Estimated by a model fitted to DFT

Within surrogate HSE06 hybrid DFT, a nearest-neighbor Y$_{\mathrm{Hf}}$–P$_{\mathrm{Hf}}$ pair in baddeleyite-type hafnium oxide is found to have a binding energy of the complex (positive = bound) for Fermi level in the middle of the gap of 0.61 eV.

Within ML-predicted HSE06 hybrid DFT, Ga on Si's site next to Sc on C's site in 4H-SiC (space group P63mc) is found to have a binding energy of the complex (positive = bound) for neutral pair from neutral constituents of 2.04 eV.